| Formula | Space group | Case | Functional | Surface energy [J/m2] |
|---|---|---|---|---|
| MgRuSbO6 | No. 102 | (100)-oriented surface | ML-r2SCAN | 1.4 |
| Y2FePdC | P4/mmm | (100) surface | ML-r2SCAN | 1.6 |
| ZnCrO4 | I41/amd | (101) surface | ML-r2SCAN | 0.4 |
| Mg10OsSb5 | No. 97 | (411)-oriented surface | ML-r2SCAN | 0.7 |
| Mg4Se3O | R3m | (11-20) surface | ML-r2SCAN+rVV10 | 0.7 |
| Ca3Y4HfSi15 | No. 25 | (001)-oriented surface | ML-r2SCAN | 0.8 |
| V3W6Cr2 | C2/m | (20-1) surface | ML-r2SCAN | 3.4 |
| SrSnAs2 | No. 63 | (001)-oriented surface | ML-r2SCAN | 0.5 |